Estimates for ideal, clean interfaces

Q: What does estimated r²SCAN+rVV10 give for the HfC(100) [Fm-3m]/Ca3SiO(100) [Pnma] interface (remark: this method failed a lab check: work of separation)?
A: The ideal work of separation (W_sep) is 1.03 J m-2.

Task: estimate the estimated r²SCAN+rVV10 result for the Ni3Sn4(001) [C2/m]/Ca4Al6O13(100) [I-43m] interface (remark: this method failed a lab check: work of separation).
Answer: ideal work of separation (W_sep) 0.58 J m-2

Task: estimate the estimated r²SCAN+rVV10 result for the Cd(10-10) [P63/mmc]/KCl(100) [Fm-3m] interface (remark: this method failed a lab check: work of separation).
Answer: ideal work of separation (W_sep) 0.26 J m-2

Q: What does estimated r²SCAN+rVV10 give for the Be(10-11) [P63/mmc]/HoTe(100) [Fm-3m] interface?
A: The ideal work of separation (W_sep) is 1.57 J m-2.

Q: What does estimated r²SCAN+rVV10 give for the BaAg2(011) [Imma]/Ti3SiC2(0001) [P63/mmc] interface?
A: The ideal work of separation (W_sep) is 2.1 J m-2.

Q: What does estimated r²SCAN+rVV10 give for the Gd2BiO2(001) [I4/mmm]/AgScSe2(10-14) [P-3m1] interface (remark: this method failed a lab check: work of separation)?
A: The ideal work of separation (W_sep) is 2.11 J m-2.

Task: estimate the estimated r²SCAN+rVV10 result for the Ca(001)/Ta-terminated tungsten carbide-structured TaN(10−12) interface (remark: this method has passed no lab check, and failed one on pairs that react).
Answer: separation work 2.29 J m-2

Task: estimate the estimated r²SCAN+rVV10 result for Pm-3m YAg(110) on C2/c Cu6Sn5(100).
Answer: ideal work of separation (W_sep) 2.37 J m-2

Task: estimate the estimated r²SCAN+rVV10 result for the GaN(0001)B [P63mc]/YOF(01-12) [R-3m] interface.
Answer: ideal work of separation (W_sep) 1.24 J m-2

Task: estimate the estimated r²SCAN+rVV10 result for the Ca5P3O12F(11-20) [P63/m]/Bi2O2Se(112) [I4/mmm] interface.
Answer: ideal work of separation (W_sep) 0.81 J m-2

Task: estimate the estimated r²SCAN+rVV10 result for P6/mmm YGa2(0001) on I41/a BaWO4(101) (remark: this method failed a lab check: work of separation).
Answer: ideal work of separation (W_sep) 0.98 J m-2

Task: estimate the estimated r²SCAN+rVV10 result for the K2PdCl6(110) [Fm-3m]/Bi2S3(100) [Pnma] interface.
Answer: ideal work of separation (W_sep) 0.22 J m-2

Task: estimate the estimated r²SCAN+rVV10 result for the Hf3Te2(001) [I4/mmm]/Re(10-10) [P63/mmc] interface.
Answer: ideal work of separation (W_sep) 1.39 J m-2

Q: What does estimated r²SCAN+rVV10 give for the NiSb2(010) [Pnnm]/Zr2Ni(101) [I4/mcm] interface?
A: The ideal work of separation (W_sep) is 2.97 J m-2.

Q: What does estimated r²SCAN+rVV10 give for the SrSe(100) [Fm-3m]/PbSe(110) [Fm-3m] interface?
A: The ideal work of separation (W_sep) is 0.45 J m-2.

Task: estimate the estimated r²SCAN+rVV10 result for the NiSi2(111) [Fm-3m]/Rh(100) [Fm-3m] interface.
Answer: ideal work of separation (W_sep) 4.76 J m-2

Task: estimate the estimated r²SCAN+rVV10 result for the NaHoS2(10-14) [R-3m]/BaWO4(001) [I41/a] interface.
Answer: ideal work of separation (W_sep) 0.78 J m-2

Task: estimate the estimated r²SCAN+rVV10 result for the Ti5Si3(10-10) [P63/mcm]/TiRu(110) [Pm-3m] interface.
Answer: ideal work of separation (W_sep) 5.06 J m-2

Q: What does estimated r²SCAN+rVV10 give for the MgB2(10-11) [P6/mmm]/YCu5(11-21) [P6/mmm] interface?
A: The ideal work of separation (W_sep) is 2.77 J m-2.

Q: What does estimated r²SCAN+rVV10 give for the ScTe(10-11) [P63/mmc]/MgSe(100) [Fm-3m] interface (remark: this method failed a lab check: work of separation)?
A: The ideal work of separation (W_sep) is 0.7 J m-2.

Q: What does estimated r²SCAN+rVV10 give for P6/mmm ScB2(11-20) on Pm-3m PdCu3(110)?
A: The ideal work of separation (W_sep) is 3.87 J m-2.

Task: estimate the estimated r²SCAN+rVV10 result for the NiB(010) [Cmcm]/Na3P(10-10) [P63/mmc] interface (remark: this method failed a lab check: work of separation).
Answer: ideal work of separation (W_sep) 0.89 J m-2

Task: estimate the estimated r²SCAN+rVV10 result for the NbP(101) [I41md]/Hf(10-10) [P63/mmc] interface.
Answer: ideal work of separation (W_sep) 4.27 J m-2

Task: estimate the estimated r²SCAN+rVV10 result for the PtSb(10-10) [P63/mmc]/Ag2SO4(011) [Fddd] interface (remark: this method failed a lab check: work of separation).
Answer: ideal work of separation (W_sep) 0.97 J m-2

Task: estimate the estimated r²SCAN+rVV10 result for C2/m Hf2Te(001) on I4/mcm Ta2B(101).
Answer: ideal work of separation (W_sep) 2.69 J m-2

Q: What does estimated r²SCAN+rVV10 give for the SrTa2O6(101) [Pnma]/CuSbS2(001) [Pnma] interface?
A: The ideal work of separation (W_sep) is 0.68 J m-2.

Q: What does estimated r²SCAN+rVV10 give for Fm-3m Cu(110) on P3221 SiO2(01-11) (remark: this method failed a lab check: work of separation)?
A: The ideal work of separation (W_sep) is 1.46 J m-2.

Q: What does estimated r²SCAN+rVV10 give for the NaMgF3(001) [Pnma]/La2Hf2O7(110) [Fd-3m] interface?
A: The ideal work of separation (W_sep) is 0.83 J m-2.

Task: estimate the estimated r²SCAN+rVV10 result for the Nb2Se(100) [C2/m]/LaMg3(111) [Fm-3m] interface.
Answer: ideal work of separation (W_sep) 1.7 J m-2

Task: estimate the estimated r²SCAN+rVV10 result for Pnma NiGe(001) on P4/mmm FePt(001).
Answer: ideal work of separation (W_sep) 3.27 J m-2

Task: estimate the estimated r²SCAN+rVV10 result for Pnma SrSnO3(001) on Fm-3m Na2S(110).
Answer: ideal work of separation (W_sep) 0.93 J m-2

Task: estimate the estimated r²SCAN+rVV10 result for P6/mmm FeSn(20-21) on I41md NbAs(101).
Answer: ideal work of separation (W_sep) 2.07 J m-2